Estimated by a model fitted to DFT

{"compound": "orthorhombic zirconium monosilicide (010)/L12 VRh3 (111) interface", "method": "ML-predicted r2SCAN+rVV10", "work of separation W_sep [J/m2]": 4.36}